- β-Al1.25In0.25Ga0.5O3/β-Al0.75In0.5Ga0.75O3 on β-Al0.5Ga1.5O3(001): an ML model of a dielectric-dependent hybrid + spin-orbit coupling (remark: this method failed a lab check) band offset VBM(β-Al1.25In0.25Ga0.5O3) − VBM(β-Al0.75In0.5Ga0.75O3) -0.37 eV
- Bi0.5Y0.5ScO3–SrSnO3 heterointerface on a (001) KTaO3 substrate: an ML model of a dielectric-dependent hybrid + spin-orbit coupling (remark: this method failed a lab check) band offset VBM(Y0.5Bi0.5ScO3) − VBM(SrSnO3) 1.67 eV